ML-r2SCAN + SOC gives Rb2LiBiBr6 [No. 225] a valence spin splitting coefficient α of 0.000 eV Å.

ML-r2SCAN + SOC predicts that C3H10Mn2N2Se2 [P-1] has a valence spin splitting coefficient α of 0.000 eV Å.

ML-r2SCAN + SOC gives CuSc3O5 [P-1] a valence spin splitting coefficient α of 0.000 eV Å.

ML-r2SCAN + SOC predicts that LiBaBS3 [No. 12] has a valence spin splitting coefficient α of 0.000 eV Å.

ML-r2SCAN + SOC gives C8H7ClO2Ru [No. 2] a valence spin splitting coefficient α of 0.000 eV Å.

ML-r2SCAN + SOC gives GeGa2S4 [No. 66] a valence spin splitting coefficient α of 0.000 eV Å.

ML-r2SCAN + SOC gives KHfO2F [No. 11] a valence spin splitting coefficient α of 0.000 eV Å.

ML-r2SCAN + SOC gives BaSnCl4 [No. 12] a valence spin splitting coefficient α of 0.000 eV Å.

ML-r2SCAN + SOC predicts that Ra7NdSn7RuO24 [No. 2] has a valence spin splitting coefficient α of 0.000 eV Å.

ML-r2SCAN + SOC predicts that CuSiAsS [No. 160] has a valence spin splitting coefficient α of 0.120 eV Å.

ML-r2SCAN + SOC gives Ag6TeS2 [No. 15] a valence spin splitting coefficient α of 0.000 eV Å.

ML-r2SCAN + SOC gives BaAl2SnF10 [No. 2] a valence spin splitting coefficient α of 0.000 eV Å.

ML-r2SCAN + SOC gives TlAsO2 [No. 166] a valence spin splitting coefficient α of 0.000 eV Å.

ML-r2SCAN + SOC predicts that C3H8ClNO4 [P21/c] has a valence spin splitting coefficient α of 0.000 eV Å.

ML-r2SCAN + SOC gives YCuCrSe3 [No. 11] a valence spin splitting coefficient α of 0.000 eV Å.

ML-r2SCAN + SOC predicts that C8H7BrO2Ru [No. 2] has a valence spin splitting coefficient α of 0.000 eV Å.